Estimated by a model fitted to DFT

Task: estimate the ML-estimated r²SCAN+rVV10 result for an Ag₂F(01-11)/Ar(100) junction (remark: this method failed a lab check: work of separation).
Answer: work of separation W_sep 0.15 J m-2

Q: What does ML-estimated r²SCAN+rVV10 give for a NbSe₂(0001)/ZrGe(010) junction?
A: The work of separation W_sep is 1.48 J m-2.

Task: estimate the ML-estimated r²SCAN+rVV10 result for a TaTe₂(20-1)/VIr₃(100) junction.
Answer: work of separation W_sep 1.98 J m-2

Q: What does ML-estimated r²SCAN+rVV10 give for P63/mmc Be(10-11) on P-62m CaAgAs(10-10) (remark: this method failed a lab check: work of separation)?
A: The work of separation W_sep is 1.97 J m-2.